ML estimates for real and hypothetical materials

## Os<sub>2</sub>NiF<sub>12</sub> in Ama2
ML-r2SCAN+rVV10 results
formation energy: -2.0 eV per atom

## La<sub>3</sub>Ba<sub>10</sub>Rb<sub>3</sub>Sb<sub>4</sub>O<sub>28</sub> in R-3m
ML-r2SCANh results
electronic permittivity: 3.7

## TlK<sub>2</sub>Sb<sub>3</sub>O<sub>10</sub> in P23
ML-r2SCAN+U results
shear modulus: 50 GPa

## NiCu<sub>2</sub>Co<sub>3</sub>Cr<sub>3</sub>O<sub>12</sub> in I2<sub>1</sub>3, cobalt–chromium anti-site defect pair, charge: 0
ML-r²SCAN results
energy to exchange two nearby atoms: 0.7 eV

## SnCuLaSe<sub>3</sub> in Cmcm
ML-r2SCAN+rVV10 results
estimated band gap: 1.2 eV

## GaAs<sub>1−x</sub>Sb<sub>x</sub> (x = 0.8125)/In<sub>0.5625</sub>Al<sub>0.1875</sub>Ga<sub>0.25</sub>P interface on In<sub>0.875</sub>Al<sub>0.125</sub>P(001)
ML-HSE06 with spin–orbit coupling results
remark: this method failed a lab check
hole barrier from the first layer into the second: 1.2 eV

## (0 1 1)-oriented Bi<sub>4</sub>CoFe<sub>2</sub>O<sub>9</sub> surface in P-1
ML-r2SCAN+U+rVV10 results
ionization potential: 4.1 eV

## PdO<sub>2</sub> in Pnnm
ML-r²SCAN results
static dielectric constant: 23

## P4/nmm CuMnAs(110) on R3m MoS2(0001)
ML-r2SCAN+rVV10 results
remark: this method failed a lab check
work of separation: 0.7 J/m²

## amorphous Si73Ta23La4 oxynitride with 28% N
ML-r2SCAN with HSE06's shift results
remark: a learned potential made the glass; this method failed a lab check
estimated Tauc gap: 4.0 eV

## ordered GaSb<sub>0.25</sub>P<sub>0.75</sub> in P-43m
ML-GGA-PBEsol results
shear modulus: 46 GPa

## In<sub>0.5</sub>Ga<sub>0.5</sub>As<sub>0.5</sub>P<sub>0.5</sub>/In<sub>0.375</sub>Al<sub>0.0625</sub>Ga<sub>0.5625</sub>P interface on InP(001)
ML-HSE06 with spin–orbit coupling results
remark: this method failed a lab check
hole barrier from the first layer into the second: 0.1 eV